Neural-network predictions (not calculations):

Calculations on the Sr₀.₈Mg₀.₂O/4H-SiC heterojunction with ML-r2SCAN with hybrid band edges (remark: a learned potential made the glass; this method failed a lab check) yield an electron barrier height of -0.48 eV.

With ML-DFT (r2SCAN), we obtain for Cs2KAu3(CN)6 (space group P1) (remark: without LO-TO splitting) a highest optical phonon frequency at Γ of 2355 1/cm.

Calculations on the InGaAs (In content 50%)/MgSTe (Te content 56.25%) interface, coherently strained to (001)-oriented ZnTe with ML-HSE06 + spin-orbit coupling (remark: this method failed a lab check) yield a VBM of In₀.₅Ga₀.₅As relative to MgS₀.₄₃₇₅Te₀.₅₆₂₅ of 1.00 eV.

Calculations on a-In₂₃Te₉Se₆₈ with ML-r2SCAN with HSE06's shift (remark: a learned potential made the glass; this method failed a lab check) yield an estimated Eg (Tauc) of 1.13 eV.

With ML-r2SCAN+rVV10, we obtain for NaSnSe2 (space group P4/mmm) a shear modulus of elasticity of 24.9 GPa.

With ML-r2SCAN with HSE06's shift, we obtain for a-Hf₀.₆₆Al₀.₁₉Zr₀.₁₅O₀.₅₅₃N₀.₉₀₂ (remark: a learned potential made the glass; this method failed a lab check) an estimated Eg (Tauc) of 3.10 eV.

With ML-DFT (r2SCAN), we obtain for the Ca–Rh exchange defect in CaFe₁₃Cu₃Si₄Rh (space group Cm) (charge: 0) an energy cost of swapping two nearby atoms of 2.10 eV.

Calculations on Ho₂ZnTiO₆ (space group P2₁/c) with ML-DFT (r2SCAN) yield an optical dielectric constant calculated with r2SCAN of 4.91.

With an ML model of the study of a defect (r2SCAN+rVV10, against HSE06's band edges), we obtain for H at an interstitial site (Hᵢ) in Ge₂P₂Se₆ (space group P2₁/c) (remark: further charges may be stable) a ΔEf of the defect at midgap under optimal growth conditions for its formation of 1.35 eV.

Calculations on Rb₃Na₂ReO₆ (space group C2/m) with ML-DFT (r2SCAN) yield an average electron effective mass of 1.49 mₑ.

Calculations on Cl at the O position (Cl_O) in Ga₂O₃ (space group R3̄c) with ML-r2SCAN with HSE06 band edges (remark: further charges may be stable) yield a charge-state transition level (0/+1) referenced to the VBM of 4.61 eV.

Calculations on InUCl₄ (space group C2/c) with ML-r2SCAN+U (remark: without LO-TO splitting) yield a highest optical phonon frequency at Γ of 239 1/cm.